Calculated results with some random noise added

approximate DFT-HSE06 gives a defect pair of an arsenic atom occupying a nitrogen lattice site and a beryllium atom occupying a gallium lattice site in wurtzite GaN (P6_3mc, No. 186) (remark: As_N–Be_Ga(+4) can rearrange into a lower defect; As_N–Be_Ga(+4) has rearranged away from the named sites; As_N–Be_Ga(+4) may not be converged; As_N–Be_Ga can rearrange into a lower defect) a binding energy (positive if they attract) (As_N(+1) + Be_Ga(0) + 3 h⁺ → As_N–Be_Ga(+4)) of 2.58 eV. approximate DFT-HSE06 predicts that a defect pair of an indium atom occupying a gallium lattice site and a gallium vacancy in zincblende GaAs (remark: In_Ga–v_Ga can rearrange into a lower defect) has a transition level above valence band (-1/-2) of 0.24 eV. approximate DFT-HSE06 predicts that Y on Al's site next to a vacancy of N in wurtzite AlN (P63mc) has a transition level above valence band (+1/0) of 3.7 eV. approximate DFT-HSE06 predicts that a defect pair of a fluorine atom occupying an oxygen lattice site and a nitrogen atom occupying an oxygen lattice site in hafnon (HfSiO4) (remark: the host may rearrange around F_O–N_O(-2)) has a transition level above valence band (0/-2) of 6.33 eV. approximate DFT-HSE06 gives a defect pair of a gallium atom occupying a germanium lattice site and a nitrogen atom occupying an oxygen lattice site in rutile GeO2 a binding energy (positive if they attract) (Ga_Ge(-1) + N_O(0) → Ga_Ge–N_O(-1)) of 0.06 eV. approximate DFT-HSE06 gives a defect pair of a lutetium atom occupying a hafnium lattice site and a titanium atom occupying a hafnium lattice site in m-HfO2 a transition level above valence band (+1/0) of -0.04 eV. approximate DFT-HSE06 gives a defect pair of a germanium vacancy and a germanium vacancy in zincblende Si0.5Ge0.5 (an ordered alloy) (remark: v_Ge–v_Ge(+1) can rearrange into a lower defect; v_Ge–v_Ge(0) can rearrange into a lower defect; at or just beyond a band edge in HSE06) a transition level below conduction band (+1/0) of 0.59 eV. approximate DFT-HSE06 predicts that a defect pair of a magnesium atom occupying a silicon lattice site and a magnesium atom occupying a silicon lattice site in quartz (SiO2) (P3_221, No. 154) (remark: Mg_Si–Mg_Si(-4) may not be converged; Mg_Si–Mg_Si can rearrange into a lower defect) has a binding energy (positive if they attract) (Mg_Si(-2) + Mg_Si(-2) → Mg_Si–Mg_Si(-4)) of -3.04 eV. approximate DFT-HSE06 predicts that a defect pair of a tellurium vacancy and a zinc vacancy in ZnTe (F-43m, No. 216) (remark: v_Te can rearrange into a lower defect) has a binding energy (positive if they attract) (v_Te(+2) + v_Zn(-2) → v_Te–v_Zn(0)) of 1.76 eV. approximate DFT-HSE06 predicts that a defect pair of substitutional aluminum and substitutional beryllium in C (Fd-3m, No. 227) has a binding energy (positive if they attract) (between neutral defects) of 5.11 eV. approximate DFT-HSE06 gives a defect pair of a hafnium atom occupying an aluminum lattice site and a magnesium atom occupying an aluminum lattice site in alpha-Al2O3 (R-3c, No. 167) a transition level above valence band (+1/0) of 0.04 eV. approximate DFT-HSE06 gives a defect pair of a hafnium atom occupying a zirconium lattice site and a magnesium atom occupying a zirconium lattice site in baddeleyite (ZrO2) a binding energy (positive if they attract) (Fermi level at mid-gap) of 0.07 eV. approximate DFT-HSE06 predicts that Mg on Hf's site next to W on Hf's site in HfZrO4 (Pc) (an ordered alloy) (remark: the host may rearrange around Mg_Hf–W_Hf(+3); the host may rearrange around Mg_Hf(+1); a lower state of Mg_Hf(+1) may be missing) has a binding energy (positive if they attract) (Fermi level at the host's own trapped hole's level) of -0.02 eV. approximate DFT-r2SCAN predicts that interstitial hydrogen diffusion in 3C-SiC (F-43m, No. 216) (1- charge state) (remark: The final single points moved r2SCAN's barrier by -0.21 eV, so it depends on the k-points, or on which electronic state a run finds; At the lowest form or the saddle a carrier is only weakly bound, and spreads over much of the supercell) has a migration barrier (in all three dimensions) of 1.7 eV. approximate DFT-HSE06 predicts that a defect pair of an iron atom occupying a gallium lattice site and a magnesium atom occupying a gallium lattice site in beta-Ga2O3 has a binding energy (positive if they attract) (Fe_Ga(0) + Mg_Ga(-1) → Fe_Ga–Mg_Ga(-1)) of -0.15 eV. approximate DFT-HSE06 predicts that O on N's site next to O on N's site in h-BN (P63/mmc) has a binding energy (positive if they attract) (O_N(-1) + O_N(0) → O_N–O_N(-1)) of 2.5 eV.